Predictions of a model fitted to DFT for materials that may not exist.

We ran ML-r2SCAN on tetragonal TiSiTe (P4/nmm) (remark: without LO-TO splitting) and found that its maximum zone-center phonon frequency (no LO-TO splitting) is 372 1/cm. We ran ML-r2SCAN on rhombohedral MgC4(AsO4)6 (R-3) (remark: without LO-TO splitting) and found that its maximum zone-center phonon frequency (no LO-TO splitting) is 1399 1/cm. When Ruddlesden-Popper Rb3Cd2Cl7 is calculated with ML-r2SCAN+rVV10 (remark: without LO-TO splitting), the maximum zone-center phonon frequency (no LO-TO splitting) is 276 1/cm. When monoclinic K2PaF7 (C2/c) is calculated with ML-r2SCAN (remark: without LO-TO splitting), the maximum zone-center phonon frequency (no LO-TO splitting) is 538 1/cm. When NiAlF7 (P21/c) is calculated with ML-r2SCAN (remark: without LO-TO splitting), the maximum zone-center phonon frequency (no LO-TO splitting) is 773 1/cm. We ran ML-r2SCAN on orthorhombic YMg2In3S4O4 (Cmmm) (remark: without LO-TO splitting) and found that its maximum zone-center phonon frequency (no LO-TO splitting) is 616 1/cm. When GeSiN2 (Pna21) is calculated with ML-r2SCAN (remark: without LO-TO splitting), the maximum zone-center phonon frequency (no LO-TO splitting) is 979 1/cm. We ran ML-r2SCAN on orthorhombic LiScSiO4 (Pnma) (remark: without LO-TO splitting) and found that its maximum zone-center phonon frequency (no LO-TO splitting) is 1029 1/cm. We ran ML-r2SCAN on monoclinic Ca2SiO4 (Pc) (remark: without LO-TO splitting) and found that its maximum zone-center phonon frequency (no LO-TO splitting) is 983 1/cm. When orthorhombic CsZnF3 (Fdd2) is calculated with ML-r2SCAN (remark: without LO-TO splitting), the maximum zone-center phonon frequency (no LO-TO splitting) is 476 1/cm. We ran ML-r2SCAN on monoclinic Mg5ZnSb4 (Pm) (remark: without LO-TO splitting) and found that its maximum zone-center phonon frequency (no LO-TO splitting) is 267 1/cm. We ran ML-r2SCAN+rVV10 on Cs2KBAs2 (C2/m) (remark: without LO-TO splitting) and found that its maximum zone-center phonon frequency (no LO-TO splitting) is 1025 1/cm.